Output of a DFT surrogate for possibly hypothetical materials (not simulated directly):

ML-r2SCAN meta-GGA run on orthorhombic Ce4NSe3Cl3 (Cmc21), (100) facet finished: tensile surface stress τ averaged over in-plane directions = 0.5 N/m
ML-r2SCAN meta-GGA run on monoclinic Ba2Ru3O10 (C2/m), (100) facet finished: tensile surface stress τ averaged over in-plane directions = 0.5 N/m